Approximate values from a learned model (not simulated directly)

crystal  symmetry  system  theory  remark  result
In5LiI6  C2/m, monoclinic  -  ML-r²SCAN+rVV10  -  hole effective mass 0.35 m₀
K0.5Ag0.5SbO3/Ba0.5Sr0.5Zr0.75Hf0.25O3 on NdScO3(001)  -  -  an ML model of a dielectric-dependent hybrid + spin-orbit coupling  this method failed a lab check  band offset CBM(Ba0.5Sr0.5Zr0.75Hf0.25O3) − CBM(K0.5Ag0.5SbO3) 3.68 eV
chromium monogermanide  Pnma, orthorhombic  -  ML-r²SCAN, quasi-harmonic to first order  -  direction-averaged linear expansion coefficient αL(300 K) computed with the r2SCAN functional 16.1 ppm/K
HfZr5  Cmmm, orthorhombic  (100) facet  ML-r2SCAN  -  E_vac − EF 3.85 eV
Fm-3m Ag(111)/I-42d CuGaS2(103) Schottky contact, coincidence cell 2  -  -  ML-r²SCAN+rVV10 with HSE06 band edges  this method failed a lab check  barrier height ΦBn 1.34 eV
Be3HgO4  P1, triclinic  -  ML-r²SCAN+rVV10  -  predicted electronic band gap 1.78 eV
amorphous Se56Sc26Al18 oxide  -  -  ML-r2SCAN  a learned potential made the glass  ΔEf -2.26 eV/atom
interface of LaxY1−xScO3 (x = 0.5) with BaxCa1−xTiO3 (x = 0.5) on BaTiO3(001)  -  -  an ML model of a dielectric-dependent hybrid + spin-orbit coupling  this method failed a lab check  band offset CBM(Ba0.5Ca0.5TiO3) − CBM(La0.5Y0.5ScO3) -2.78 eV
FeZrCu2  R3m  -  ML-r2SCAN  -  ωp 3.25 eV
glassy Ge24As6Se70  -  -  an ML model of a learned potential  -  density ρ 3.93 g/cm^3
RhSc2NdO6  P1, triclinic  -  ML-r2SCAN  -  static dielectric constant 18.6
Ru2Sr2O7  Ima2, orthorhombic  T = 300 K  ML-r2SCAN  -  κ_lat without phonon-isotope scattering 2.04 W/(m K)
glassy 70.1SiO2·20.8Y2O3·9.1Ta2O5  -  -  ML-HSE06  a learned potential made the glass  predicted band gap (tail states included) 5.35 eV
Ca11BaSnSi11As24  P1  (001) surface  ML-r2SCAN  -  surface energy per unit area 0.64 J m⁻²
Na2RbP  Pmmn, orthorhombic  -  ML-r²SCAN+rVV10  -  ΔEf -0.41 eV/atom
C7H6Cl4N2O2  Cc, monoclinic  -  ML-r²SCAN+rVV10  -  hole effective mass 9.1 m₀